Surrogate-model predictions

Within estimated hybrid DFT (HSE06), Si replacing O neighboring Ca replacing Hf (SiO–CaHf) in monoclinic hafnium oxide (P2_1/c) (remark: shallow levels aren't counted) is found to have a (+2/+4) transition level above the valence band of 2.41 eV.